These calculated values have been blurred a little, so none is exact.

The short answer is that the approximate r2SCAN (VASP, relaxed, cutoff ev: 450, datasets: semicore) segregation energy relative to the bulk for sample 1 of the junction between amorphous Ti$_{0.50}$Si$_{0.50}$ and the underlying Si with one S atom in an interstice of the film (site 2, coordination shell of 1 Ti and 4 Si) is about -2.49 eV.
What does approximate HSE06 (VASP, unrelaxed) give for the segregation energy relative to the bulk of substitutional As on Si site 2 (2 Ge and 2 Si neighbors) in layer 3 of the a-Ti$_{0.50}$(Si,Ge)0.50/Si$_{0.5}$Ge$_{0.5}$ interface (sample 12)? -0.71 eV.
This section concerns Si-site B at the junction of amorphous Ti$_{0.33}$Si$_{0.67}$ with Si (sample no. 3, layer 1, site no. 3, local environment: 1 Ti, 4 Si), whose segregation energy relative to the bulk in approximate r2SCAN (VASP, relaxed) is about -0.5 eV.
Our approximate HSE06 + spin-orbit coupling estimate of the segregation energy relative to the bulk for sample 4 of the Si/amorphous Y$_{0.33}$Si$_{0.67}$ junction with Si replaced by B at site 1 of the film (neighbour shell of 1 Y and 3 Si) is -0.89 eV.
Using approximate r2SCAN (VASP, relaxed, k points: 3), we find that the segregation energy relative to the bulk for the B impurity occupying Si site 5 in layer 1 of an amorphous Ti$_{0.50}$Si$_{0.50}$ contact to Si (1 Ti and 4 Si neighbors, wide sample 6) is about -0.7 eV.
Q: What is the approximate r2SCAN (Ansatz, unrelaxed, k points: 2) segregation energy relative to the bulk for the arsenic impurity occupying silicon site 4 in plane 4, surrounded by 4 Si, at an amorphous Ti$_{0.50}$Si$_{0.50}$ contact on silicon (sample 26)? A: 0.0 eV.
For Se for Si in plane 2 (site 2, with 4 Si as neighbours) at a contact of amorphous Ni0.50Si0.50 on Si, sample 4, we find the approximate r2SCAN (VASP, relaxed) segregation energy relative to the bulk to be about -1.49 eV.
What does approximate r2SCAN (Ansatz, on VASP's structure, k points: 4) give for the segregation energy relative to the bulk of the antimony impurity occupying silicon site 4 in plane 2, surrounded by 4 Si, at an amorphous Mo$_{0.33}$Si$_{0.67}$ contact on silicon (sample 2)? about -0.96 eV.
The table lists the approximate HSE06 (Ansatz, unrelaxed) segregation energy relative to the bulk for sample 4 of the junction between amorphous Ti$_{0.50}$Si$_{0.50}$ and the underlying Si with one B atom in an interstice of the film (site 2, coordination shell of 1 Ti and 2 Si) as about 0.48 eV.
The value we adopt for the approximate r2SCAN (Ansatz, unrelaxed) segregation energy relative to the bulk of substitutional B on Si site 1 (1 Ge and 3 Si neighbors) in layer 2 of the a-Ti$_{0.50}$(Si,Ge)0.50/Si$_{0.5}$Ge$_{0.5}$ interface (sample 13) is -0.14 eV.
Approximate r2SCAN (VASP, relaxed) puts the segregation energy relative to the bulk for the phosphorus impurity occupying silicon site 1 in plane 4, surrounded by 4 Si, at an amorphous Ti$_{0.50}$Si$_{0.50}$ contact on silicon (sample 3) at 0.16 eV.
With the approximate r2SCAN (VASP, unrelaxed, spin orbit: False) functional, the segregation energy relative to the bulk for Si-site Sn at the junction of amorphous Ti$_{0.50}$Si$_{0.50}$ with Si (sample no. 11, layer 1, site no. 1, local environment: 3 Ti, 3 Si) works out to -0.5 eV.
Modelling sample 8 of the Si/amorphous Ti$_{0.50}$Si$_{0.50}$ junction with Si replaced by P at site 13 of the film (neighbour shell of 6 Ti and 1 Si) with approximate r2SCAN (Ansatz, on VASP's structure), one finds that the segregation energy relative to the bulk is -1.4 eV.
The approximate HSE06 (VASP, unrelaxed, k points: 2) functional places the segregation energy relative to the bulk for Ga for Ge in the film (site 1, with 5 Ti and 1 Ge as neighbours) at a contact of amorphous Ti0.50(Si,Ge)0.50 on Si0.5Ge0.5, sample 13 at about -0.93 eV.
Property: segregation energy relative to the bulk; system: the phosphorus impurity occupying silicon site 1 in plane 4, surrounded by 4 Si, at an amorphous Ti$_{0.33}$Si$_{0.67}$ contact on silicon (sample 1); approximate r2SCAN (VASP, unrelaxed) value: about -0.6 eV.
Going by approximate HSE06 + spin-orbit coupling, the segregation energy relative to the bulk for As for Ge in plane 4 (site 3, with 2 Ge and 2 Si as neighbours) at a contact of amorphous Ti0.50(Si,Ge)0.50 on Si0.5Ge0.5, sample 22 should be -0.3 eV.
